According to ML-r2SCAN, Zr2IrFe2 in Immm, No. 71 has a formation enthalpy of -0.37 eV per atom. According to ML-r2SCAN+rVV10 with HSE06 band edges, a MgBe2N2(10-11)/CaHI(001) heterostructure, lattice match 2 has a valence band discontinuity ΔE_v (positive if higher in MgBe2N2) of 2.04 eV. At the ML-r2SCAN+rVV10 with HSE06 band edges level, N on Se's site in Sb2Se3 in Pnma (in the growth that favours it most) (remark: further charges may be stable) shows a midgap formation energy of 2.30 eV. According to ML-HSE06, the Sb(Ge) defect in germanium nitride in P6_3/m, No. 176 (remark: further charges may be stable) has a transition level ε(0/-) measured from the VBM of 3.02 eV. According to ML-r2SCAN, MoNi3 on InP(001) has an interfacial energy of 0.20 J/m^2. At the ML-r2SCAN level, copper oxyselenite in P2_1/c, No. 14 shows a κ_L (avg., isotopically pure, 300 K, r2SCAN-BTE) of 4.0 W/mK. At the ML-PBEsol level, the (110) surface of ScZr4NbGe4 in P4/m shows an electron work function of 4.02 eV. According to ML-r2SCAN, CsCo3PtO8 in P63/mmc has an estimated energy gap of 0.14 eV.